# Properties predicted by machine learning for real and hypothetical materials (not simulated directly)

Compound, Functional, Remark, Work of adhesion (W_ad) [J m⁻²]
BL LiBiP₂Se₆ (SG #148), ML-r2SCAN+rVV10, this method failed a lab check, 0.244